We used a machine-learned model to estimate what the named method would give for every value below; these are not calculations or measurements. Some random noise has been added.

Here the interstitial trapping energy (energy before capture minus energy after, neutral charge states throughout) for Ge (Fd-3m) containing the Pt_i defect attached to a complex of one vacancy and two Se on adjoining lattice sites is given by estimated HSE06 as 2.5 eV.
The short answer is that the estimated HSE06 pairing energy (isolated neutral defects minus neutral pair, positive if bound) for a complex of the Cl interstitial and a single Si atom replacing Ge at nearest-neighbour separation in germanium is 0.43 eV.
The interstitial detachment energy (cost of moving the added interstitial far from the cluster, all species neutral) for the complex formed when interstitial Ni joins a cluster of three Sb substituted next to a vacancy in Ge, according to estimated HSE06, is about 2.43 eV.
The table lists the estimated HSE06 binding energy for SiGe, ordered as zinc blende (the real alloy is random) containing one Ru atom in place of a host Ge atom and the Mn interstitial as nearest neighbours (remark: all defects neutral) as 1.5 eV.
Based on estimated HSE06, the pairwise binding energy for the 1NN complex of substitutional vanadium with a single Pt interstitial in silicon (remark: all defects neutral) is estimated at 1.12 eV.
